Neural-network predictions (not first-principles results)

crystal & symmetry & system & functional & remark & result \\
\hline
Ba3As14(010) on top of Ge3N4(10-10) & - & - & ML-r2SCAN+rVV10 with HSE06 band edges & - & valence-band offset (Ba3As14 minus Ge3N4) 0.97 eV \\
crystalline MoWC2/a-HfO2 interface, interfacial oxygen 4.5 nm⁻² & - & - & ML-r2SCAN meta-GGA & a learned potential made the glass & work per unit area to separate the interface without relaxation 3.00 J/m2 \\
CsK3P8S12 & P1 & - & ML-r2SCAN meta-GGA & - & average electron effective mass 2.9 mₑ \\
Tl3Hf/a-Al2O3 interface & - & - & ML-r2SCAN meta-GGA & a learned potential made the glass; this method failed a lab check & effective metal work function 3.78 eV \\
VSiSb & P4/nmm, no. 129 & - & ML-rev-vdW-DF2 & - & ΔE_f -0.33 eV per atom \\
Ta4Co5As5 & I-4, no. 82 & (101) surface, from the bulk band edges & ML-r2SCAN+rVV10 & - & ionization potential (IP) 5.05 eV \\
GaN covered by a-Mg2Ga2O5 & - & - & ML-r2SCAN with hybrid band edges & a learned potential made the glass; this method failed a lab check & electron injection barrier 0.61 eV \\
SiMo2O8 & C2/m, no. 12 & N at the O position & ML-HSE06 hybrid DFT & further charges may be stable & charge-state transition level (+1/0) referenced to the VBM 0.99 eV \\
UIn4 & Imma, no. 74 & - & ML-r2SCAN, from the Fermi surface & - & average plasma frequency ω_p 3.05 eV \\
1L-WSe2/W(111) & - & - & ML-r2SCAN+rVV10 & - & energy per unit area to separate the interface into unrelaxed slabs 1.34 J/m2 \\
KMgH9C2O10 & Cmc21 & - & ML-r2SCAN meta-GGA & - & K_0 34.6 GPa \\
Zr4Ti3MoC8 & P-1, no. 2 & (100) surface & ML-r2SCAN meta-GGA & - & workfunction 3.82 eV \\
HfTeS & C2/m, no. 12 & - & ML-r2SCAN meta-GGA & - & ħω_p 0.75 eV \\
CoTcAs2O6 & C2/c, no. 15 & Co vacancy (V_Co) diffusion, ion charge: 2, path: the easiest & ML-HSE06 on a learned potential's paths & - & migration energy ΔE_m 1.21 eV \\
Na2CaP4O12 & P4/nbm, no. 125 & - & ML-PBE0 & - & static ε_r 6.9 \\
a-Al0.55Si0.45O1.191N0.356 & - & - & ML-HSE06 hybrid DFT & a learned potential made the glass & predicted gap with tail states 4.51 eV \\
In0.3125Al0.3125Ga0.375As0.25P0.75/In0.0625Ga0.9375As on GaAs(001) & - & - & ML-HSE06 + spin-orbit coupling & this method failed a lab check & conduction-band offset (In0.0625Ga0.9375As minus In0.3125Al0.3125Ga0.375As0.25P0.75) -0.36 eV \\
Au5Bi2Sb2 & P-1, no. 2 & - & ML-r2SCAN meta-GGA & - & ħω_p 4.70 eV \\
In2Ni4GaMn3 & F222, no. 22 & - & ML-r2SCAN meta-GGA & - & shear modulus G 47.9 GPa \\
Cs4YNp3S8 & R-3m, no. 166 & Al at the Np position & ML-r2SCAN with HSE06 band edges & further charges may be stable & charge-state transition level (0/-1) referenced to the VBM 0.87 eV \\
amorphous Hf18Si37Te45 & - & - & ML-r2SCAN with HSE06's shift & a learned potential made the glass; this method failed a lab check & predicted E_Tauc 1.22 eV \\
Y2ScTiO6 & R3, no. 146 & - & ML-HSE06 hybrid DFT & - & predicted VBM–CBM gap 2.56 eV \\
NaLi3VHO5 & Pnma, no. 62 & - & ML-HSE06 hybrid DFT & - & predicted VBM–CBM gap 5.54 eV \\
Ag2Fe2Se3S & C2 & interstitial Li & an ML model of the study of a defect (r2SCAN+rVV10, against HSE06's band edges) & further charges may be stable & mid-gap defect formation energy in the most favourable chemical-potential limit 0.71 eV \\
Ba3InSe4Br & I4/mcm, no. 140 & vanadium at the In position & ML-r2SCAN+rVV10 with HSE06 band edges & further charges may be stable & charge-state transition level (+1/0) referenced to the VBM 1.29 eV \\
chalcopyrite BeGeAs2 & - & evaluated at temperature T = 300 K & ML-r2SCAN meta-GGA & - & monoisotopic lattice thermal conductivity 54 W/(m K) \\
KBaYMoO6 & F-43m, no. 216 & - & ML-r2SCAN meta-GGA & without LO-TO splitting & highest-frequency Γ mode without LO–TO splitting 840 1/cm \\
TaTiSbO7 & I-43m, no. 217 & - & ML-r2SCAN meta-GGA & - & static ε_r 27.5 \\
RhSn2/CdSe(10-10) stack & - & - & ML-r2SCAN with HSE06 band edges & this method failed a lab check & Schottky barrier Φ_n 0.01 eV \\
film of In(110) on V3Sb(110) & - & - & ML-r2SCAN+rVV10 & this method failed a lab check & work of separation W_sep 3.43 J/m2 \\
Lu6Hf5Te6O & P21/c & (10-1) surface & ML-r2SCAN meta-GGA & - & workfunction 3.35 eV \\
MgHg3Mo9S30 & Pnma, no. 62 & S vacancy & ML-DD-RSH-CAM & further charges may be stable & charge-state transition level (+1/0) referenced to the VBM 0.46 eV \\